Predictions of a model fitted to DFT for real and hypothetical materials (not simulated directly).

BeTe(111)B/SiGe(110) stack by ML-r2SCAN+rVV10 with HSE06 band edges → ΔE$_{v}$ (BeTe relative to SiGe) -0.72 eV
bilayer Ta$_{2}$CS$_{2}$ by ML-r2SCAN+rVV10 (remark: this method failed a lab check) → reversible work of separation per unit interface area 0.385 J/m²
In$_{3}$Fe/SiO$_{2}$ by ML-r²SCAN (remark: a learned potential made the glass; this method failed a lab check) → effective workfunction Φ$_{eff}$ 4.09 eV
Cu$_{2}$Cr$_{4}$ZrSi$_{2}$As$_{5}$ in P$\bar{3}$m1, no. 164 by ML-HSE06 → predicted VBM–CBM gap 0.00 eV